According to ML-r²SCAN, YPdAl3 [No. 12] has a resistivity times mean free path of 19.3 ×10⁻¹⁶ Ω m².
At the ML-r²SCAN level, ScZn15Fe4CuPt [P4/mmm] shows a resistivity times mean free path of 18.9 ×10⁻¹⁶ Ω m².
According to ML-r²SCAN, Mg7Au [No. 225] has a resistivity times mean free path of 10.5 ×10⁻¹⁶ Ω m².
At the ML-r²SCAN level, Zr3AuAl3Sn2 [P-62m] shows a resistivity times mean free path of 40.4 ×10⁻¹⁶ Ω m².
According to ML-r2SCAN+rVV10, Sr2NiHAs2 [No. 160] has a resistivity times mean free path of 30.2 ×10⁻¹⁶ Ω m².
According to ML-r²SCAN, CoRuRh2 [No. 166] has a resistivity times mean free path of 6.5 ×10⁻¹⁶ Ω m².
According to ML-r²SCAN, ordered RhSn0.25Si0.75 [No. 6] has a resistivity times mean free path of 18.1 ×10⁻¹⁶ Ω m².
According to ML-r²SCAN, Y2Sb [No. 123] has a resistivity times mean free path of 20.9 ×10⁻¹⁶ Ω m².
At the ML-r²SCAN level, Y5ScAg6 [Cmmm] shows a resistivity times mean free path of 14.3 ×10⁻¹⁶ Ω m².
At the ML-r²SCAN level, BaHfP6Ru9Pt2 [No. 123] shows a resistivity times mean free path of 19.0 ×10⁻¹⁶ Ω m².
At the ML-r²SCAN level, lutetium disilicide [No. 63] shows a resistivity times mean free path of 12.8 ×10⁻¹⁶ Ω m².
At the ML-r²SCAN level, LaAgAu4Ga2 [No. 166] shows a resistivity times mean free path of 14.8 ×10⁻¹⁶ Ω m².
At the ML-r²SCAN level, Sc3CdRu5Pt3 [No. 8] shows a resistivity times mean free path of 16.0 ×10⁻¹⁶ Ω m².
According to ML-r²SCAN, Sr7Ru4O15Cl2 [No. 166] has a resistivity times mean free path of 129 ×10⁻¹⁶ Ω m².
At the ML-r²SCAN level, Zr4Al12VFe14Ru3 [No. 123] shows a resistivity times mean free path of 30.3 ×10⁻¹⁶ Ω m².
According to ML-r²SCAN, Ta3Rh [No. 223] has a resistivity times mean free path of 17.8 ×10⁻¹⁶ Ω m².
According to ML-r²SCAN, La2Al3Ga2CuAg3 [No. 166] has a resistivity times mean free path of 15.5 ×10⁻¹⁶ Ω m².
At the ML-r²SCAN level, Pt4Rh [I4/m] shows a resistivity times mean free path of 5.47 ×10⁻¹⁶ Ω m².
According to ML-r²SCAN, Sc2Ru5MnSi2 [No. 127] has a resistivity times mean free path of 21.0 ×10⁻¹⁶ Ω m².
According to ML-r²SCAN, Sr5Ta3Pd2 [No. 215] has a resistivity times mean free path of 37.6 ×10⁻¹⁶ Ω m².
According to ML-r²SCAN, CaLi5Au7 [No. 44] has a resistivity times mean free path of 17.5 ×10⁻¹⁶ Ω m².
At the ML-r²SCAN level, Ba2InZn3Sb4 [No. 115] shows a resistivity times mean free path of 29.8 ×10⁻¹⁶ Ω m².
At the ML-r²SCAN level, Sc9Zn9Pd2Ru4 [No. 189] shows a resistivity times mean free path of 18.2 ×10⁻¹⁶ Ω m².
At the ML-r²SCAN level, Zr2MgRu5Si2 [No. 127] shows a resistivity times mean free path of 19.4 ×10⁻¹⁶ Ω m².
According to ML-r²SCAN, PtRhO2 [No. 166] has a resistivity times mean free path of 22.6 ×10⁻¹⁶ Ω m².
At the ML-r²SCAN level, Ti4InN2 [No. 63] shows a resistivity times mean free path of 18.7 ×10⁻¹⁶ Ω m².
At the ML-r²SCAN level, Cr3Ni [No. 65] shows a resistivity times mean free path of 15.8 ×10⁻¹⁶ Ω m².
At the ML-r²SCAN level, SrNiSn [No. 12] shows a resistivity times mean free path of 22.3 ×10⁻¹⁶ Ω m².
According to ML-r²SCAN, Pt7Zn3 [No. 12] has a resistivity times mean free path of 13.6 ×10⁻¹⁶ Ω m².
At the ML-r²SCAN level, Sr2AgPd5Au7 [No. 156] shows a resistivity times mean free path of 20.8 ×10⁻¹⁶ Ω m².
According to ML-r²SCAN, LaPd2As2 [No. 129] has a resistivity times mean free path of 20.3 ×10⁻¹⁶ Ω m².
At the ML-r²SCAN level, PtSnSb [P21/c] shows a resistivity times mean free path of 40.5 ×10⁻¹⁶ Ω m².